# Estimates from a network trained on simulations for materials that may not exist (not simulated directly)

## ZnTiMo(PTe4)3 (C2/m)
ML-r²SCAN+U shifted to the HSE06 gap results
zero-frequency electronic birefringence Δn(0): 0.54

## Ta4Cd3HgO14 (C2/m)
ML-r²SCAN shifted to the HSE06 gap results
zero-frequency electronic birefringence Δn(0): 0.032

## Pb4Te2SrO (P2/m)
ML-r²SCAN+rVV10 shifted to the HSE06 gap results
zero-frequency electronic birefringence Δn(0): 0.47

## CdCoBr4 (C2221)
ML-r²SCAN+U+rVV10 shifted to the HSE06 gap results
zero-frequency electronic birefringence Δn(0): 0.032

## Cd12Cu7NiO20 (C2/c)
ML-r²SCAN+U shifted to the HSE06 gap results
zero-frequency electronic birefringence Δn(0): 0.103

## Rb2(SH)Cl (P4/nmm)
ML-r²SCAN+rVV10 shifted to the HSE06 gap results
zero-frequency electronic birefringence Δn(0): 0.0157

## Ba2SiCl8 (C2/m)
ML-r²SCAN shifted to the HSE06 gap results
zero-frequency electronic birefringence Δn(0): 0.033

## Sc3FeAlS7 (P6_3)
ML-r²SCAN shifted to the HSE06 gap results
zero-frequency electronic birefringence Δn(0): 0.050

## C16H15PO2 (P-1)
ML-r²SCAN+rVV10 shifted to the HSE06 gap results
zero-frequency electronic birefringence Δn(0): 0.205

## Cs3Rb2KF6 (C2/m)
ML-r²SCAN shifted to the HSE06 gap + SOC results
zero-frequency electronic birefringence Δn(0): 0.0018

## Cu3Ge2Se3S2O10 (Pm)
ML-r²SCAN+U shifted to the HSE06 gap results
zero-frequency electronic birefringence Δn(0): 0.180

## K2SeBr8 (P-1)
ML-r²SCAN+rVV10 shifted to the HSE06 gap results
zero-frequency electronic birefringence Δn(0): 0.48

## KRbTl2Cl8 (I-4)
ML-r²SCAN+rVV10 shifted to the HSE06 gap results
zero-frequency electronic birefringence Δn(0): 0.0205

## SrCa5Br12 (C2/m)
ML-r²SCAN+rVV10 shifted to the HSE06 gap results
zero-frequency electronic birefringence Δn(0): 0.028

## Si10H10Cl2CuN2 (P21/c)
ML-r²SCAN+rVV10 shifted to the HSE06 gap results
zero-frequency electronic birefringence Δn(0): 0.127

## C10H20O3S2 (P-1)
ML-r²SCAN+rVV10 shifted to the HSE06 gap results
zero-frequency electronic birefringence Δn(0): 0.068

## Ba2EuC3O6 (Pnma)
ML-r²SCAN shifted to the HSE06 gap results
zero-frequency electronic birefringence Δn(0): 0.109

## Rb2LiRuCl6 (P-3m1)
ML-r²SCAN+rVV10 shifted to the HSE06 gap results
zero-frequency electronic birefringence Δn(0): 0.033

## CsLi2YBi2 (P-3m1)
ML-r²SCAN shifted to the HSE06 gap + SOC results
zero-frequency electronic birefringence Δn(0): 0.230

## SrCaMnS3 (Pnma)
ML-r²SCAN shifted to the HSE06 gap results
zero-frequency electronic birefringence Δn(0): 0.0221

## BaLa2In2S7 (P4_2/mnm)
ML-r²SCAN shifted to the HSE06 gap results
zero-frequency electronic birefringence Δn(0): 0.0219

## TcBr2Cl6 (C2/c)
ML-r²SCAN+rVV10 shifted to the HSE06 gap results
zero-frequency electronic birefringence Δn(0): 0.34

## RaPtS3 (P6_3/mmc)
ML-r²SCAN shifted to the HSE06 gap results
zero-frequency electronic birefringence Δn(0): 0.30

## Cs3Rb2KI6 (C2/m)
ML-r²SCAN+rVV10 shifted to the HSE06 gap results
zero-frequency electronic birefringence Δn(0): 0.0018

## C34H22F4 (P-1)
ML-r²SCAN+rVV10 shifted to the HSE06 gap results
zero-frequency electronic birefringence Δn(0): 0.62

## Si12H8N2NaO8As (P-1)
ML-r²SCAN+rVV10 shifted to the HSE06 gap results
zero-frequency electronic birefringence Δn(0): 0.119

## RbNa6IrO6 (R-3m)
ML-r²SCAN shifted to the HSE06 gap results
zero-frequency electronic birefringence Δn(0): 0.125

## Cs2AgAs (Cmcm)
ML-r²SCAN+rVV10 shifted to the HSE06 gap results
zero-frequency electronic birefringence Δn(0): 0.32

## CrThSbO6 (P-31c)
ML-r²SCAN+U shifted to the HSE06 gap results
zero-frequency electronic birefringence Δn(0): 0.051

## SrHgVF7 (P2_1/c)
ML-r²SCAN+U shifted to the HSE06 gap results
zero-frequency electronic birefringence Δn(0): 0.067

## KNaLiBiO4 (P2/c)
ML-r²SCAN+rVV10 shifted to the HSE06 gap results
zero-frequency electronic birefringence Δn(0): 0.085

## C8H7FO2 (P2_1/c)
ML-r²SCAN+rVV10 shifted to the HSE06 gap results
zero-frequency electronic birefringence Δn(0): 0.29